Learned estimates of DFT results for real and hypothetical materials.

Task: estimate the ML-r2SCAN result for amorphous Ta58Ag27Al15 oxide (remark: a learned potential made the glass).
Answer: formation energy -2.6 eV/atom

Task: estimate the ML-r2SCAN result for amorphous Ti54Si46 oxynitride with 33% N (remark: a learned potential made the glass).
Answer: formation energy -2.3 eV/atom

Q: What does ML-r2SCAN give for amorphous Si82Th18 oxide (remark: a learned potential made the glass)?
A: The formation energy is -3.0 eV/atom.

Task: estimate the ML-r2SCAN result for amorphous Sr45Ta35Si20 oxide (remark: a learned potential made the glass).
Answer: formation energy -3.2 eV/atom